| formula | symmetry | case | theory | result |
|---|---|---|---|---|
| CsCr3S3 | P6_3/m | - | ML-r2SCAN | hole mass 10 m_e |
| Ra3AlHgI3Cl7 | Fdd2 | - | ML-r²SCAN+rVV10 | hole mass 8 m_e |
| AuSbP2F12 | P2_1/c | - | ML-r²SCAN+rVV10 | hole mass 18 m_e |
| Ca3Pb2S7 | P63 | - | ML-r²SCAN+rVV10 | hole mass 2.0 m_e |
| TlPb2SbO4 | Pmn21 | carriers: holes | ML-HSE06 with spin-orbit coupling where it matters, averaged at 300 K, over all directions | mean hole mass in HSE06 1.3 mₑ |
| Y3Cd2Sb3O14 | R-3m | - | ML-r2SCAN | hole mass 2.5 m_e |
| CsCaTlCl4 | P2_1/m | - | ML-r²SCAN+rVV10 | hole mass 2.5 m_e |
| Sr8P5I | F-43m | - | ML-r²SCAN+rVV10 | hole mass 4 m_e |
| LuNbO4 | Cmcm | - | ML-r2SCAN | hole mass 2.3 m_e |
| NH4In4I5 | Cmm2 | - | ML-r²SCAN+rVV10 | hole mass 0.8 m_e |
| KLiIrCl6 | P-31c | - | ML-r²SCAN+rVV10 | hole mass 9 m_e |
| Li2CrTc3O8 | R3m | - | ML-r²SCAN+U | hole mass 2.5 m_e |
| OsP4 | P2_1/c | - | ML-r2SCAN | hole mass 0.6 m_e |
| RbNaTb2In2Br9 | R3 | - | ML-r²SCAN+rVV10 | hole mass 8 m_e |
| KGaO2 | P4_12_12 | - | an ML model of a calculation of effective masses (r²SCAN on HSE06's structure, without spin-orbit coupling) | mean hole mass 4 mₑ |
| C6H6BBrO2 | P-1 | - | ML-r²SCAN+rVV10 | hole mass 5 m_e |
| Ag4SnGe3P4H12I8Br4 | P1 | - | ML-HSE06 with spin-orbit coupling where it matters, averaged at 300 K, over all directions | mean hole mass in HSE06 0.5 mₑ |
| Cs3LaBi2O6 | P-3m1 | - | ML-r²SCAN+rVV10 | hole mass 2.3 m_e |
| Rb2MgH4 | I4/mmm | - | ML-r2SCAN | hole mass 1.5 m_e |
| C16H16Ag2F6N2O6S4 | P-1 | - | ML-r²SCAN+rVV10 | hole mass 8 m_e |
| La4Bi4Mo4S21O3 | C2 | - | ML-r2SCAN | hole mass 2.8 m_e |
| Ba2LaNbO6 | C2/m | - | ML-r²SCAN+rVV10 | hole mass 3.0 m_e |
| Mg2MnNb2O8 | P-1 | - | ML-r2SCAN | hole mass 15 m_e |
| C12H17FO5P | P-1 | - | ML-r²SCAN+rVV10 | hole mass 12 m_e |
| Ba8Hf3Ta4O24 | I4/mmm | - | ML-r2SCAN | hole mass 2.9 m_e |
| La2HfTe5 | Pnma | - | ML-r2SCAN | hole mass 0.4 m_e |
| Sr3Cu2O4I2 | I4/mmm | - | ML-r²SCAN+rVV10 | hole mass 0.5 m_e |
| VCo3Te14P4S4O12 | P-1 | - | ML-r²SCAN+U | hole mass 4 m_e |
| (H3O)ClO4 | P2_1/c | - | ML-r²SCAN+rVV10 | hole mass 13 m_e |
| Ba6AlMo3O14 | C2 | - | ML-r²SCAN+U | hole mass 6 m_e |
| Ge30H24PbSr4O8 | P-1 | - | ML-r²SCAN+rVV10 | hole mass 1.2 m_e |
| PbNbO4F | P222_1 | - | ML-r2SCAN | hole mass 3 m_e |